Estimates, from a fitted model

Columns: ML-estimated thermal conductivity k [W/(m K)]; ML-estimated formation enthalpy [eV/atom]; ML-estimated compression modulus [GPa]
Bi₂K₂B₂O₅Se₂, 1.12 -1.71 35.9
Au₂Rb₃I₆Cl₃, 0.414 -0.92 13.4
HfTe₀.₀₇S₁.₉₃, 5.0 -1.74 38.2
RuCeCa₂O₆, 2.84 -2.82 138
Bi₃Fe, 4.86 0.10 51
VRb₃Se₄, 0.73 -1.16 16.8
monoclinic Ho₃YbS₆ (P2₁/m, #11), 1.58 -2.33 80
cubic Al₂Mg₃Ge₃O₁₂ (Ia-3d, #230), 4.42 -2.75 160
orthorhombic Ru₂Al (Pnna, #52), 17.8 -0.32 234
TiNbBi2S7 (Fd-3m), 0.76 -0.85 47.6
BiZnS, 1.74 -0.45 38.9
MgNaTe, 1.94 -0.88 26.6
AgIn₃O₅, 7.2 -1.59 157
Eu₅Ge₂P₆, 1.99 -1.09 53
Ce₀.₉₄Hf₀.₀₆O₂, 9.1 -3.80 205
Ca₀.₈Sr₀.₂F₂, 4.26 -4.24 79
cubic Ag₀.₃Cu₀.₇BiSe₂ (Fm-3m, #225), 0.492 -0.29 52
GaCuBaCl₇, 0.76 -1.68 19.9
Rb3C12H12I, 1.50 -0.11 11.7
Li2ZnO2, 7.8 -1.98 90
Pr2Co4Ni2O11, 3.44 -1.97 164
ZnSnP₀.₆₂As₁.₃₈, 2.86 -0.27 65
AlN₅O₁₄, 2.22 -0.57 16.2
Te₂Br₀.₄Cl₀.₆, 0.77 -0.26 22.1